Values estimated by a neural network for materials that may not exist.

Formula	Symmetry	Case	Method	Remark	Result
V<sub>3</sub>Ni/a-HfSiO<sub>4</sub> stack, with 4.5 interfacial O atoms per nm²	-	-	ML-r2SCAN meta-GGA	a learned potential made the glass; this method failed a lab check	effective work function 4.46 eV
full-Heusler Co<sub>2</sub>FeAl(100) deposited on tetragonal AlInAs<sub>2</sub>(100) [zincblende (110)]	-	-	ML-r²SCAN+rVV10	this method failed a lab check	interface separation energy 2.68 J/m²
NaCu2ScB2Se6	P-3	-	ML-HSE06 hybrid DFT	-	ion-clamped dielectric constant 5.88
Tl<sub>3</sub>Ta/a-HfSiO<sub>4</sub> stack	-	-	ML-r2SCAN meta-GGA	a learned potential made the glass; this method failed a lab check	effective work function 4.06 eV
tetragonal SrSnTe<sub>2</sub>	P4/mmm	neutral missing strontium atom, Sr-rich limit	ML-r²SCAN+rVV10	-	ΔE<sub>f</sub> 4.21 eV
monoclinic Cs<sub>3</sub>GaCl<sub>6</sub>	C2/m	-	ML-r²SCAN+rVV10	-	effective hole mass 6.0 m₀
Al3AsSe3	Cm	-	ML-HSE06+D3	-	E<sub>f</sub> -0.84 eV per atom
tetragonal Cs<sub>3</sub>Ag<sub>2</sub>I<sub>7</sub>	I4/mmm	-	ML-HSE06 hybrid DFT	-	predicted energy band gap 0.00 eV